{"compound": "LaZnAsO", "space_group": "P4/nmm", "system": "Ca on La's site", "method": "ML-r2SCAN with HSE06 band edges", "remark": "further charges may be stable", "charge-state transition level (0/−) referenced to the VBM [eV]": 0.01}
{"compound": "KSrYGe₂O₇", "space_group": "P2₁/c, no. 14", "system": "Bi_Ge", "method": "ML-DD-RSH-CAM", "remark": "further charges may be stable", "charge-state transition level (0/−) referenced to the VBM [eV]": 5.02}
{"compound": "LaVW2Se2S5", "space_group": "R-3m", "system": "S vacancy", "method": "ML-r2SCAN+rVV10 with HSE06 band edges", "remark": "further charges may be stable", "charge-state transition level (0/−) referenced to the VBM [eV]": 0.90}
{"compound": "Pr₂(HPO₃)₃·H₂O", "space_group": "P2₁/c, no. 14", "system": "Mg_Pr", "method": "ML-DD-RSH-CAM", "remark": "further charges may be stable; 4f levels left out", "charge-state transition level (0/−) referenced to the VBM [eV]": 2.52}